Estimates for ideal, clean interfaces

I4/mmm NbPd3(001) on Fm-3m Na2S(111) was studied in ML-r2SCAN+rVV10 (remark: this method failed a lab check: work of separation), where its work of separation equals 0.87 J/m².

Within ML-r2SCAN+rVV10, CuPd(110) on HfC(001) (rock salt structure) (remark: this method has passed no lab check, and failed one on pairs that react) is found to have a work of separation of 2.85 J/m².

Pd7Se2 (001) deposited on Au (110) was studied in ML-r2SCAN+rVV10, where its work of separation equals 2.52 J/m².

Within ML-r2SCAN+rVV10, TiAl(101) on Mo2C(111) (ζ-Fe2N structure) (remark: this method has passed no lab check, and failed one on pairs that react) is found to have a work of separation of 3.78 J/m².

Ti(0001) on TaSi2(0001) (C40 structure) was studied in ML-r2SCAN+rVV10 (remark: this method has passed no lab check, and failed one on pairs that react), where its work of separation equals 4.7 J/m².

Within ML-r2SCAN+rVV10, ZrGeO4 (001) deposited on BeSiN2 (010) is found to have a work of separation of 3.07 J/m².

Within ML-r2SCAN+rVV10, ZrRu (100) deposited on NiMnSb (100) is found to have a work of separation of 3.89 J/m².

Within ML-r2SCAN+rVV10, InTe (111) deposited on RbLaO2 (10-14) (remark: this method failed a lab check: work of separation) is found to have a work of separation of 0.52 J/m².

YPt2 (110) deposited on NbRu (101) was studied in ML-r2SCAN+rVV10, where its work of separation equals 3.64 J/m².

Within ML-r2SCAN+rVV10, fcc Co (111) deposited on Ta2Si (112) is found to have a work of separation of 4.61 J/m².

Within ML-r2SCAN+rVV10, NdS (100) deposited on YSF (10-10) (remark: this method failed a lab check: work of separation) is found to have a work of separation of 0.83 J/m².

AuSn (10-10) deposited on Er2O2Se (0001) was studied in ML-r2SCAN+rVV10 (remark: this method failed a lab check: work of separation), where its work of separation equals 0.6 J/m².

Ba2ZnAs2 (010) deposited on Ge (110) was studied in ML-r2SCAN+rVV10, where its work of separation equals 0.77 J/m².

P63mc CdSe(0001)A on Fm-3m Mg2Sn(111) was studied in ML-r2SCAN+rVV10, where its work of separation equals 0.82 J/m².

Within ML-r2SCAN+rVV10, Fd-3m ZrMo2(100) on Pnma Ru4Si3(001) is found to have a work of separation of 4.4 J/m².

Within ML-r2SCAN+rVV10, Ti5Te4 (100) deposited on TmIn3 (110) is found to have a work of separation of 1 J/m².

Within ML-r2SCAN+rVV10, CoPt (001) deposited on Tm2O2S (0001) (remark: this method failed a lab check: work of separation) is found to have a work of separation of 2.04 J/m².

Within ML-r2SCAN+rVV10, NbRh3 (110) deposited on HfC (100) is found to have a work of separation of 3.22 J/m².

Within ML-r2SCAN+rVV10, KMgF3 (100) deposited on AgIn5Se8 (001) is found to have a work of separation of 0.4 J/m².

KZnF3 (110) deposited on Li3NbO4 (110) was studied in ML-r2SCAN+rVV10, where its work of separation equals 0.68 J/m².

ZnIn2Se4 (100) deposited on HfGeTe4 (010) was studied in ML-r2SCAN+rVV10, where its work of separation equals 0.17 J/m².

Within ML-r2SCAN+rVV10, V3B2 (201) deposited on CsAu (110) (remark: this method failed a lab check: work of separation) is found to have a work of separation of 1.36 J/m².

Within ML-r2SCAN+rVV10, perovskite CaSnO3 (010) deposited on SrHCl (001) is found to have a work of separation of 0.84 J/m².

I41md NbP(001) on P-31m CdAs2O6(10-10) was studied in ML-r2SCAN+rVV10 (remark: this method failed a lab check: work of separation), where its work of separation equals 4.35 J/m².